# Surrogate-model predictions for materials that may not exist (not calculations)

When amorphous Ca41Y37Zr22 oxide is calculated with ML-r²SCAN with HSE06's shift (remark: a learned potential made the glass; this method failed a lab check), the predicted optical band gap E_g from the Tauc plot is 5.18 eV.
We ran ML-r²SCAN with HSE06's shift on non-crystalline HfO2–SiO2–La2O3 (63.2 mol% HfO2, 33.2 mol% SiO2, 3.6 mol% La2O3) (remark: a learned potential made the glass; this method failed a lab check) and found that its predicted optical band gap E_g from the Tauc plot is 5.83 eV.
We ran ML-r²SCAN with HSE06's shift on non-crystalline SnO2–In2O3–Al2O3 (80.2 mol% SnO2, 12.6 mol% In2O3, 7.2 mol% Al2O3) (remark: a learned potential made the glass; this method failed a lab check) and found that its predicted optical band gap E_g from the Tauc plot is 2.34 eV.
We ran ML-r²SCAN with HSE06's shift on amorphous P26Zr26Te48 (remark: a learned potential made the glass; this method failed a lab check) and found that its predicted optical band gap E_g from the Tauc plot is 1.09 eV.
When non-crystalline Si0.63B0.21Mg0.16O1.31N0.29 is calculated with ML-r²SCAN with HSE06's shift (remark: a learned potential made the glass; this method failed a lab check), the predicted optical band gap E_g from the Tauc plot is 5.90 eV.
We ran ML-r²SCAN with HSE06's shift on amorphous Si36Ge13S17Se34 (remark: a learned potential made the glass; this method failed a lab check) and found that its predicted optical band gap E_g from the Tauc plot is 1.72 eV.
When amorphous Si69Fe31 oxynitride with 48% N is calculated with ML-r²SCAN with HSE06's shift (remark: a learned potential made the glass; this method failed a lab check), the predicted optical band gap E_g from the Tauc plot is 3.85 eV.
When non-crystalline SnO2–HfO2–MgO–In2O3 (41.1 mol% SnO2, 23.3 mol% HfO2, 24.4 mol% MgO, 11.1 mol% In2O3) is calculated with ML-r²SCAN with HSE06's shift (remark: a learned potential made the glass; this method failed a lab check), the predicted optical band gap E_g from the Tauc plot is 3.21 eV.
We ran ML-r²SCAN with HSE06's shift on non-crystalline GeO2–Al2O3 (71.8 mol% GeO2, 28.2 mol% Al2O3) (remark: a learned potential made the glass; this method failed a lab check) and found that its predicted optical band gap E_g from the Tauc plot is 4.48 eV.
We ran ML-r²SCAN with HSE06's shift on amorphous Hf30Mo31Si27Zr12 oxynitride with 50% N (remark: a learned potential made the glass; this method failed a lab check) and found that its predicted optical band gap E_g from the Tauc plot is 3.12 eV.
We ran ML-r²SCAN with HSE06's shift on amorphous Ge61C8As31 (remark: a learned potential made the glass; this method failed a lab check) and found that its predicted optical band gap E_g from the Tauc plot is 0.63 eV.
When amorphous Si74Ta26 oxynitride with 29% N is calculated with ML-r²SCAN with HSE06's shift (remark: a learned potential made the glass; this method failed a lab check), the predicted optical band gap E_g from the Tauc plot is 3.88 eV.
We ran ML-r²SCAN with HSE06's shift on non-crystalline SnO2–Ga2O3–ZrO2–HfO2 (54.9 mol% SnO2, 22 mol% Ga2O3, 17.1 mol% ZrO2, 6.1 mol% HfO2) (remark: a learned potential made the glass; this method failed a lab check) and found that its predicted optical band gap E_g from the Tauc plot is 3.18 eV.
We ran ML-r²SCAN with HSE06's shift on non-crystalline Hf0.71Si0.22Y0.07O1.11N0.57 (remark: a learned potential made the glass; this method failed a lab check) and found that its predicted optical band gap E_g from the Tauc plot is 3.83 eV.
When non-crystalline Bi2O3–Nb2O5–SiO2 (63.9 mol% Bi2O3, 21.3 mol% Nb2O5, 14.8 mol% SiO2) is calculated with ML-r²SCAN with HSE06's shift (remark: a learned potential made the glass; this method failed a lab check), the predicted optical band gap E_g from the Tauc plot is 3.57 eV.
When amorphous Si60Zr30Hf10 oxide is calculated with ML-r²SCAN with HSE06's shift (remark: a learned potential made the glass; this method failed a lab check), the predicted optical band gap E_g from the Tauc plot is 5.77 eV.
We ran ML-r²SCAN with HSE06's shift on non-crystalline Sb34S29Se24Te13 (remark: a learned potential made the glass; this method failed a lab check) and found that its predicted optical band gap E_g from the Tauc plot is 1.23 eV.
We ran ML-r²SCAN with HSE06's shift on non-crystalline Se47Si28Te25 (remark: a learned potential made the glass; this method failed a lab check) and found that its predicted optical band gap E_g from the Tauc plot is 1.60 eV.
We ran ML-r²SCAN with HSE06's shift on non-crystalline Si0.3Al0.29Zr0.23B0.18O0.85N0.61 (remark: a learned potential made the glass; this method failed a lab check) and found that its predicted optical band gap E_g from the Tauc plot is 3.87 eV.
When non-crystalline Te56S29P9Zr6 is calculated with ML-r²SCAN with HSE06's shift (remark: a learned potential made the glass; this method failed a lab check), the predicted optical band gap E_g from the Tauc plot is 0.70 eV.
When non-crystalline Ti0.67Al0.33O0.63N0.8 is calculated with ML-r²SCAN with HSE06's shift (remark: a learned potential made the glass; this method failed a lab check), the predicted optical band gap E_g from the Tauc plot is 3.04 eV.
We ran ML-r²SCAN with HSE06's shift on non-crystalline Te43Sb22S18Hf17 (remark: a learned potential made the glass; this method failed a lab check) and found that its predicted optical band gap E_g from the Tauc plot is 1.08 eV.
When non-crystalline La0.84Hf0.16O1.4N0.12 is calculated with ML-r²SCAN with HSE06's shift (remark: a learned potential made the glass; this method failed a lab check), the predicted optical band gap E_g from the Tauc plot is 3.69 eV.
We ran ML-r²SCAN with HSE06's shift on non-crystalline Si34Se26S21Te19 (remark: a learned potential made the glass; this method failed a lab check) and found that its predicted optical band gap E_g from the Tauc plot is 1.98 eV.
When non-crystalline Ta2O5–TiO2–HfO2 (57.5 mol% Ta2O5, 34.6 mol% TiO2, 7.9 mol% HfO2) is calculated with ML-r²SCAN with HSE06's shift (remark: a learned potential made the glass; this method failed a lab check), the predicted optical band gap E_g from the Tauc plot is 4.42 eV.
We ran ML-r²SCAN with HSE06's shift on non-crystalline HfO2–Al2O3–Y2O3–Ta2O5 (49.6 mol% HfO2, 23.3 mol% Al2O3, 16.5 mol% Y2O3, 10.5 mol% Ta2O5) (remark: a learned potential made the glass; this method failed a lab check) and found that its predicted optical band gap E_g from the Tauc plot is 5.18 eV.
When amorphous Si46Zr30Cr24 oxynitride with 16% N is calculated with ML-r²SCAN with HSE06's shift (remark: a learned potential made the glass; this method failed a lab check), the predicted optical band gap E_g from the Tauc plot is 4.06 eV.
When non-crystalline Al2O3–SiO2–ZrO2 (33.3 mol% Al2O3, 58.7 mol% SiO2, 8 mol% ZrO2) is calculated with ML-r²SCAN with HSE06's shift (remark: a learned potential made the glass; this method failed a lab check), the predicted optical band gap E_g from the Tauc plot is 5.83 eV.
We ran ML-r²SCAN with HSE06's shift on amorphous Si67Ca33 oxynitride with 44% N (remark: a learned potential made the glass; this method failed a lab check) and found that its predicted optical band gap E_g from the Tauc plot is 5.13 eV.
When non-crystalline Ag63Te37 is calculated with ML-r²SCAN with HSE06's shift (remark: a learned potential made the glass; this method failed a lab check), the predicted optical band gap E_g from the Tauc plot is 1.07 eV.
When amorphous Si63Zr30Ca7 oxynitride with 19% N is calculated with ML-r²SCAN with HSE06's shift (remark: a learned potential made the glass; this method failed a lab check), the predicted optical band gap E_g from the Tauc plot is 4.41 eV.
We ran ML-r²SCAN with HSE06's shift on non-crystalline SrO–Y2O3 (78.8 mol% SrO, 21.2 mol% Y2O3) (remark: a learned potential made the glass; this method failed a lab check) and found that its predicted optical band gap E_g from the Tauc plot is 4.19 eV.